Surrogate-model predictions

Q: What does ML-predicted r2SCAN+rVV10 give for hexagonal Ho(0001)/rutile-type IrO2(101)?
A: The ideal work of separation (W_sep) is 5.92 J/m^2.

Q: What does ML-predicted r2SCAN+rVV10 give for monoclinic In2Ge2O7(010)/scheelite-type CaZnF4(101)?
A: The ideal work of separation (W_sep) is 1.37 J/m^2.

Q: What does ML-predicted r2SCAN+rVV10 give for tetragonal Cr5B3(101)/orthorhombic MgGeN2(010) (remark: this method failed a lab check: work of separation)?
A: The ideal work of separation (W_sep) is 3.29 J/m^2.

Q: What does ML-predicted r2SCAN+rVV10 give for TaN(11-20) [P-62m]/body-centered cubic W(100)?
A: The ideal work of separation (W_sep) is 4.27 J/m^2.

Task: estimate the ML-predicted r2SCAN+rVV10 result for P63mc AlN(10-10) on P63/mmc BaAgSb(10-12).
Answer: ideal work of separation (W_sep) 1.3 J/m^2

Task: estimate the ML-predicted r2SCAN+rVV10 result for Pnma CaSnO3(001) on Fm-3m ThO2(110).
Answer: ideal work of separation (W_sep) 1.48 J/m^2

Task: estimate the ML-predicted r2SCAN+rVV10 result for cubic Cu3TaS4(110)/tetragonal AlGaAs2(112) [zincblende (110)].
Answer: ideal work of separation (W_sep) 0.89 J/m^2

Q: What does ML-predicted r2SCAN+rVV10 give for face-centered cubic Al(111)/tetragonal LiOH(001) (remark: this method failed a lab check: work of separation)?
A: The ideal work of separation (W_sep) is 0.24 J/m^2.

Task: estimate the ML-predicted r2SCAN+rVV10 result for CuAu-type NbIr(101)/face-centered cubic Pd(111).
Answer: ideal work of separation (W_sep) 4.97 J/m^2

Q: What does ML-predicted r2SCAN+rVV10 give for Fm-3m NdSe(100) on I4/m Ti4O5(100)?
A: The ideal work of separation (W_sep) is 1.74 J/m^2.

Q: What does ML-predicted r2SCAN+rVV10 give for cubic PtAl(111)/hexagonal Nb3Se4(11-20)?
A: The ideal work of separation (W_sep) is 1.37 J/m^2.

Q: What does ML-predicted r2SCAN+rVV10 give for Pa-3 PtAs2(100) on R-3m LiRhO2(10-14)?
A: The ideal work of separation (W_sep) is 1.77 J/m^2.

Q: What does ML-predicted r2SCAN+rVV10 give for Fd-3m ZnGa2O4(100) on Pnnm In4Se3(010)?
A: The ideal work of separation (W_sep) is 0.89 J/m^2.

Q: What does ML-predicted r2SCAN+rVV10 give for tetragonal XeIF7(001)/cubic BP(100)?
A: The ideal work of separation (W_sep) is 1.4 J/m^2.

Q: What does ML-predicted r2SCAN+rVV10 give for the La(111)/SrMoO4(001) interface (remark: this method failed a lab check: a work of adhesion's change between two substrates)?
A: The separation work is 1.52 J/m^2.

Task: estimate the ML-predicted r2SCAN+rVV10 result for hexagonal TaS2(0001)/rhombohedral CuGaO2(11-20) (remark: this method failed a lab check: work of separation).
Answer: ideal work of separation (W_sep) 0.66 J/m^2

Q: What does ML-predicted r2SCAN+rVV10 give for tetragonal FePd(101)/B1 LiF(100) (remark: this method failed a lab check: work of separation)?
A: The ideal work of separation (W_sep) is 0.38 J/m^2.

Task: estimate the ML-predicted r2SCAN+rVV10 result for the TiAl(101)/MoO2(−101) interface (remark: this method has passed no lab check, and failed one on pairs that react).
Answer: separation work 3.23 J/m^2

Task: estimate the ML-predicted r2SCAN+rVV10 result for Fm-3m ZrN(100) on Cmcm ZrSi2(001).
Answer: ideal work of separation (W_sep) 1.95 J/m^2

Q: What does ML-predicted r2SCAN+rVV10 give for fluorite-type PtIn2(110)/orthorhombic CsS(011) (remark: this method failed a lab check: work of separation)?
A: The ideal work of separation (W_sep) is 0.41 J/m^2.

Task: estimate the ML-predicted r2SCAN+rVV10 result for hcp Er(10-10)/orthorhombic PdSi(101).
Answer: ideal work of separation (W_sep) 3.39 J/m^2

Q: What does ML-predicted r2SCAN+rVV10 give for Im-3m Mo(100) on R-3m SrCN2(01-12) (remark: this method failed a lab check: work of separation)?
A: The ideal work of separation (W_sep) is 1.27 J/m^2.

Q: What does ML-predicted r2SCAN+rVV10 give for P63/mmc Sc2O2S(0001) on P63/mmc InSe(0001)?
A: The ideal work of separation (W_sep) is 0.23 J/m^2.

Q: What does ML-predicted r2SCAN+rVV10 give for cubic ZrRu(110)/cubic TaIr3(110)?
A: The ideal work of separation (W_sep) is 5.03 J/m^2.

Q: What does ML-predicted r2SCAN+rVV10 give for monoclinic TaSe3(10-1)/tetragonal Ti2N(110)?
A: The ideal work of separation (W_sep) is 3.27 J/m^2.

Q: What does ML-predicted r2SCAN+rVV10 give for Fm-3m GeTe(100) on Pnma LaAsTe(101)?
A: The ideal work of separation (W_sep) is 0.52 J/m^2.

Q: What does ML-predicted r2SCAN+rVV10 give for P21/c Pt5Se4(001) on Pnma Pd3B(001)?
A: The ideal work of separation (W_sep) is 1.69 J/m^2.

Q: What does ML-predicted r2SCAN+rVV10 give for cubic Ca(100)/hexagonal MnSb(10-10)?
A: The ideal work of separation (W_sep) is 1.82 J/m^2.

Task: estimate the ML-predicted r2SCAN+rVV10 result for rhombohedral NaLuS2(0001)/orthorhombic YCuS2(001).
Answer: ideal work of separation (W_sep) 0.66 J/m^2

Q: What does ML-predicted r2SCAN+rVV10 give for Fm-3m Co2MnSi(110) on R-3m AgInO2(01-12) (remark: this method failed a lab check: work of separation)?
A: The ideal work of separation (W_sep) is 1.69 J/m^2.

Task: estimate the ML-predicted r2SCAN+rVV10 result for I-4 Zr3Te(110) on I4/mmm VNi3(101).
Answer: ideal work of separation (W_sep) 4.9 J/m^2

Task: estimate the ML-predicted r2SCAN+rVV10 result for the Ta(110)/Ta-terminated tungsten carbide-type TaN(10−12) interface (remark: this method has passed no lab check, and failed one on pairs that react).
Answer: separation work 4.18 J/m^2